Approximate values: calculated results with some random noise added.

The approximate HSE06 data give the energy relative to the main interface site (in place of Ge, in the interior of Ge) for substitutional P on Ge or Si sites at the Ge/Si(111) interface (1.95×10¹⁴ atoms/cm²) as 0.29 eV.
The approximate r2SCAN+rVV10 with HSE06 band edges result for the valence offset (film less substrate) of P4/nmm Ba2OTe(001) on Pbam Bi2Al4O9(001) is 1.8 eV.
Note that the approximate r²SCAN shift of the band offsets (AlAs less GaAs) for Cl as an interstitial at the interface of AlAs on GaAs(001) (1.56×10¹⁴ per cm²) is about 0.10 eV.
For Mg0.125Zn0.875O/ZnO on GaN(10−10) (remark: this method failed a lab check: barrier for holes), we find the approximate HSE06 with spin–orbit coupling hole barrier from the first layer into the second to be about -0.1 eV.
For the binding energy (positive if they attract) (F_O(+1) + N_O(-1) → F_O–N_O(0)) for the (N_O–F_O) defect complex in c-indium sesquioxide, the approximate HSE06 value is about 0.6 eV.
Approximate r²SCAN puts the shift of the band offsets (In0.5Al0.5P less In0.5Ga0.5P) for the In₀.₅Al₀.₅P/In₀.₅Ga₀.₅P(001) heterojunction with an interfacial Sb_P defect (1.55×10¹⁴ atoms/cm²) at about 0.01 eV.
